A fitted model's guesses for real and hypothetical materials (not calculations):

In0.1875Ga0.8125Sb/InSb on In0.875Ga0.125Sb(001) by ML-HSE06 + spin-orbit coupling (remark: this method failed a lab check) → electron barrier from the first layer into the second 0.12 eV
interface of AlP$_{1-x}$Sb$_{x}$ (x = 0.5625) with In$_{0.375}$Al$_{0.625}$As$_{0.125}$P$_{0.875}$, strained to GaAs (001) by ML-HSE06 + spin-orbit coupling (remark: this method failed a lab check) → electron barrier from the first layer into the second 0.08 eV
interface of In$_{0.1875}$Al$_{0.375}$Ga$_{0.4375}$As with InAs, strained to GaAs (110) by ML-HSE06 + spin-orbit coupling (remark: this method failed a lab check) → electron barrier from the first layer into the second -0.76 eV
In0.0625Ga0.9375N/Cd0.0625Zn0.9375O on ZnO(0001) by ML-HSE06 + spin-orbit coupling (remark: this method failed a lab check) → electron barrier from the first layer into the second -0.33 eV
interface of In$_{x}$Ga$_{1-x}$Sb (x = 0.5) with AlAs$_{1-x}$Sb$_{x}$ (x = 0.875), strained to GaSb (001) by ML-HSE06 + spin-orbit coupling (remark: this method failed a lab check) → electron barrier from the first layer into the second 0.52 eV
interface of GaAs$_{1-x}$Sb$_{x}$ (x = 0.1875) with AlP$_{1-x}$Sb$_{x}$ (x = 0.1875), strained to GaAs (110) by ML-HSE06 + spin-orbit coupling (remark: this method failed a lab check) → electron barrier from the first layer into the second -0.18 eV
Al0.875Ga0.125Sb/In0.5625Ga0.4375As0.625Sb0.375 on InP(001) by ML-HSE06 + spin-orbit coupling (remark: this method failed a lab check) → electron barrier from the first layer into the second -0.71 eV
interface of Ge with Si$_{1-x}$Ge$_{x}$ (x = 0.125), strained to GaAs (110) by ML-HSE06 + spin-orbit coupling (remark: this method failed a lab check) → electron barrier from the first layer into the second -0.38 eV
InAs0.375P0.625/In0.625Al0.375As0.5625Sb0.4375 on GaSb(001) by ML-HSE06 + spin-orbit coupling (remark: this method failed a lab check) → electron barrier from the first layer into the second 0.41 eV
interface of GaSb with In$_{0.8125}$Ga$_{0.1875}$As$_{0.75}$P$_{0.25}$, strained to GaSb (001) by ML-HSE06 + spin-orbit coupling (remark: this method failed a lab check) → electron barrier from the first layer into the second -0.76 eV
interface of Mg$_{0.0625}$Cd$_{0.125}$Zn$_{0.8125}$O with In$_{0.125}$Al$_{0.625}$Ga$_{0.25}$N, strained to AlN (0001) by ML-HSE06 + spin-orbit coupling (remark: this method failed a lab check) → electron barrier from the first layer into the second 0.93 eV
CdS0.3125Se0.6875/Hg0.4375Mg0.5625Se0.8125Te0.1875 on GaSb(110) by ML-HSE06 + spin-orbit coupling (remark: this method failed a lab check) → electron barrier from the first layer into the second 0.12 eV
interface of Al$_{0.1875}$Ga$_{0.8125}$As$_{0.8125}$P$_{0.1875}$ with Si$_{1-x}$Ge$_{x}$ (x = 0.8125), strained to Ge$_{0.9375}$Sn$_{0.0625}$ (001) by ML-HSE06 + spin-orbit coupling (remark: this method failed a lab check) → electron barrier from the first layer into the second -0.15 eV
interface of Zn with InAs$_{1-x}$P$_{x}$ (x = 0.5625), strained to GaAs (110) by ML-HSE06 + spin-orbit coupling (remark: this method failed a lab check) → electron barrier from the first layer into the second -0.26 eV
interface of In$_{0.125}$Al$_{0.0625}$Ga$_{0.8125}$As$_{0.75}$Sb$_{0.25}$ with In$_{0.25}$Al$_{0.6875}$Ga$_{0.0625}$As, strained to InP (001) by ML-HSE06 + spin-orbit coupling (remark: this method failed a lab check) → electron barrier from the first layer into the second 0.49 eV
interface of MgS$_{1-x}$Se$_{x}$ (x = 0.4375) with Al$_{x}$Ga$_{1-x}$Sb (x = 0.375), strained to Zn$_{0.625}$Cd$_{0.375}$Se (001) by ML-HSE06 + spin-orbit coupling (remark: this method failed a lab check) → electron barrier from the first layer into the second -0.08 eV
In0.4375Ga0.5625As/Al0.5Ga0.5As0.5625Sb0.4375 on In0.75Al0.25As(001) by ML-HSE06 + spin-orbit coupling (remark: this method failed a lab check) → electron barrier from the first layer into the second 0.87 eV
interface of Zn$_{0.75}$Cd$_{0.25}$S$_{0.75}$Te$_{0.25}$ with In$_{0.0625}$Al$_{0.9375}$As$_{0.0625}$P$_{0.9375}$, strained to GaAs (001) by ML-HSE06 + spin-orbit coupling (remark: this method failed a lab check) → electron barrier from the first layer into the second -0.07 eV
interface of Mg$_{x}$Zn$_{1-x}$O (x = 0.125) with Al$_{x}$Ga$_{1-x}$N (x = 0.0625), strained to GaN (0001) by ML-HSE06 + spin-orbit coupling (remark: this method failed a lab check) → electron barrier from the first layer into the second 0.26 eV
Hg0.375Zn0.5Cd0.125Te/Hg0.0625Cd0.9375Te on MgTe(001) by ML-HSE06 + spin-orbit coupling (remark: this method failed a lab check) → electron barrier from the first layer into the second 0.21 eV
interface of In$_{0.5}$Al$_{0.5}$As$_{0.5625}$Sb$_{0.4375}$ with In$_{x}$Ga$_{1-x}$As (x = 0.375), strained to GaAs (110) by ML-HSE06 + spin-orbit coupling (remark: this method failed a lab check) → electron barrier from the first layer into the second -0.13 eV
interface of GaAs with Zn$_{x}$Cd$_{1-x}$Se (x = 0.875), strained to InP (001) by ML-HSE06 + spin-orbit coupling (remark: this method failed a lab check) → electron barrier from the first layer into the second 0.25 eV
interface of In$_{x}$Ga$_{1-x}$As (x = 0.8125) with Al$_{0.6875}$Ga$_{0.3125}$As$_{0.5}$Sb$_{0.5}$, strained to GaSb (110) by ML-HSE06 + spin-orbit coupling (remark: this method failed a lab check) → electron barrier from the first layer into the second 1.08 eV
interface of In$_{0.1875}$Al$_{0.8125}$As$_{0.125}$P$_{0.875}$ with Al$_{0.25}$Ga$_{0.75}$As$_{0.875}$Sb$_{0.125}$, strained to GaAs (110) by ML-HSE06 + spin-orbit coupling (remark: this method failed a lab check) → electron barrier from the first layer into the second 0.22 eV
Hg0.625Cd0.375Se/In0.1875Ga0.8125Sb on GaSb(001) by ML-HSE06 + spin-orbit coupling (remark: this method failed a lab check) → electron barrier from the first layer into the second 1.04 eV
interface of CdSe with CdSe$_{1-x}$Te$_{x}$ (x = 0.0625), strained to GaSb (001) by ML-HSE06 + spin-orbit coupling (remark: this method failed a lab check) → electron barrier from the first layer into the second 0.03 eV
interface of InAs with In$_{0.25}$Al$_{0.75}$As$_{0.75}$Sb$_{0.25}$, strained to In$_{0.625}$Al$_{0.375}$As (001) by ML-HSE06 + spin-orbit coupling (remark: this method failed a lab check) → electron barrier from the first layer into the second 1.07 eV
GaAs0.5Sb0.5/In0.0625Al0.9375As on GaAs(001) by ML-HSE06 + spin-orbit coupling (remark: this method failed a lab check) → electron barrier from the first layer into the second -0.09 eV
In0.25Al0.125Ga0.625N/GaN on In0.25Ga0.75N(10−10) by ML-HSE06 + spin-orbit coupling (remark: this method failed a lab check) → electron barrier from the first layer into the second 0.32 eV
In0.125Ga0.875As0.0625P0.9375/Hg0.125Mg0.875S on GaP(110) by ML-HSE06 + spin-orbit coupling (remark: this method failed a lab check) → electron barrier from the first layer into the second -0.25 eV
In0.9375Ga0.0625As/In0.0625Ga0.9375Sb on GaSb(001) by ML-HSE06 + spin-orbit coupling (remark: this method failed a lab check) → electron barrier from the first layer into the second 0.83 eV
interface of In$_{0.875}$Al$_{0.125}$As$_{0.125}$P$_{0.875}$ with Al$_{0.0625}$Ga$_{0.9375}$As$_{0.3125}$Sb$_{0.6875}$, strained to GaAs$_{0.3125}$Sb$_{0.6875}$ (001) by ML-HSE06 + spin-orbit coupling (remark: this method failed a lab check) → electron barrier from the first layer into the second 0.16 eV